Neural-network predictions for real and hypothetical materials (not calculations).

Crystal & Space group & Theory & Remark & Result \\
\hline
GaS(0001) (P63/mmc)/GeF2(011) (P212121) junction & - & ML-r2SCAN+rVV10 & this method failed a lab check & W_sep 0.19 J/m^2 \\
Au5Cu3Ba & R3 & ML-DFT (r2SCAN) & - & mean linear CTE at 300 K 17.4 ppm/°C \\
CaSi on InP(001) & - & ML-DFT (r2SCAN) & - & interfacial energy per unit area (γ_int) -0.45 J/m^2 \\
amorphous 73TiO2·27GeO2 & - & ML-r2SCAN with HSE06's shift & a learned potential made the glass; this method failed a lab check & estimated Tauc gap 4.18 eV \\